Neural-network predictions (not first-principles results)

Within an ML model of the study of a defect (r2SCAN+rVV10, against HSE06's band edges), Ge on As's site in Sb3AsS6 (Pmc21) (remark: further charges may be stable) is found to have a defect formation energy at mid-gap under the most favorable growth conditions of 0.5 eV.
Within ML-r2SCAN with HSE06 band edges, a Zn vacancy in Zn₂AlAsS₂ (P3m1) (in the growth that favours it most) (remark: further charges may be stable) is found to have a defect formation energy at mid-gap of 1.1 eV.
Br substituting for O in LaTiO₃ (Pnma) (in the growth that favours it most) was studied in ML-r2SCAN with HSE06 band edges (remark: further charges may be stable), where its defect formation energy at mid-gap equals 2.9 eV.
Within ML-r2SCAN+rVV10 with HSE06 band edges, Sn substituting for In in InP (P6₃mc) (in the growth that favours it most) (remark: further charges may be stable) is found to have a defect formation energy at mid-gap of 0.0 eV.
Ge on Ag's site in Ag2CdGeSe4 (I-42m) (in the growth that favours it most) was studied in ML-r2SCAN with HSE06 band edges (remark: further charges may be stable), where its defect formation energy at mid-gap equals 1.0 eV.
Na substituting for Sr in SrMgSbF (P4/nmm) (in the growth that favours it most) was studied in ML-r2SCAN with HSE06 band edges (remark: further charges may be stable), where its defect formation energy at mid-gap equals 0.4 eV.
Within ML-r2SCAN with HSE06 band edges, an Al-on-In antisite in Cu₂InAlS₄ (I-42m) (in the growth that favours it most) (remark: further charges may be stable) is found to have a defect formation energy at mid-gap of 0.0 eV.
Within an ML model of the study of a defect (r2SCAN, against HSE06's band edges), F on O's site in Sn7GeO16 (Immm) (remark: further charges may be stable) is found to have a defect formation energy at mid-gap under the most favorable growth conditions of -1.1 eV.
Within ML-r2SCAN with HSE06 band edges, Ge substituting for Sc in ScAl₃C₃ (P6₃/mmc) (in the growth that favours it most) (remark: further charges may be stable) is found to have a defect formation energy at mid-gap of 1.7 eV.
Co substituting for Mg in tetragonal Sr₂MgWO₆ (in the growth that favours it most) was studied in ML-r2SCAN with HSE06 band edges (remark: further charges may be stable), where its defect formation energy at mid-gap equals -0.2 eV.
O vacancy in Sr2TmIO6 (Fm-3m) (in the growth that favours it most) was studied in ML-r2SCAN with HSE06 band edges (remark: further charges may be stable), where its defect formation energy at mid-gap equals 1.8 eV.
A P vacancy in Zn₂Si₂AsP₃ (C2) (in the growth that favours it most) was studied in ML-r2SCAN with HSE06 band edges (remark: further charges may be stable), where its defect formation energy at mid-gap equals 2.5 eV.